These calculated values have been blurred a little, so none is exact

[approximate HSE06] monoclinic HfO2 (P21/c), nearest-neighbor pair of substitutional Sr on the Hf sublattice and Si on the Hf site (remark: the host may rearrange around Si_Hf–Sr_Hf(+1); a lower state of Si_Hf–Sr_Hf(+1) may be missing; the host may rearrange around Si_Hf–Sr_Hf(0)): +1/0 level relative to the VBM = 0.94 eV